Properties predicted by machine learning (not calculations).

With ML-DFT (r2SCAN), we obtain for IrZnN2 (Cmc21) a ρ_calc of 10 g/cm^3.
Calculations on Cu2NiMn (I4/mmm) with ML-DFT (r2SCAN) yield a lowest Drude plasma frequency of 5.9 eV.
With ML-r2SCAN shifted to the HSE06 gap, we obtain for Na3K(PO3)4 (R32) an Abbe number (νd) of 84.
Calculations on the La2SiO5(100)/Na(110) interface with ML-r2SCAN+rVV10 yield an interface distance d_int of 2.3 Å.
With ML-DFT (r2SCAN), we obtain for Co2SrGe (P63/mmc) a longitudinal speed of sound of 4.6 km/s.
Calculations on Hg2NaCs3F9 (P-3m1) with ML-DFT (r2SCAN) yield an abs. cross section per particle volume (small sphere in water, 400–700 nm) of 2.5 μm²/μm³.
With ML-r2SCAN+rVV10 with HSE06 band edges, we obtain for Ag(111) [Fm-3m]/Sr2Ta2O7(010) [Cmcm] (remark: this method failed a lab check) a p-type Schottky barrier of 3.9 eV.
Calculations on NbInBa4O8 (Cmmm) with ML-DFT (r2SCAN) yield an estimated minimum direct band gap with spin-orbit coupling of 3.7 eV.
Calculations on C15H13FN2O (C2) with ML-r2SCAN+rVV10 yield an estimated lowest direct bandgap of 3.4 eV.
Calculations on Sn2Ag2Ca2Ba (R-3m) with ML-DFT (r2SCAN) yield an interband contribution to ε2 at 1 eV of 3.7.
Calculations on Pt12Pd5Pr2 (R-3m) with ML-DFT (r2SCAN) yield an interband contribution to ε2 at 3 eV of 13.
With ML-r2SCAN+rVV10, we obtain for W2TlCs3Se8 (Pc) an estimated band gap including spin-orbit coupling of 1.6 eV.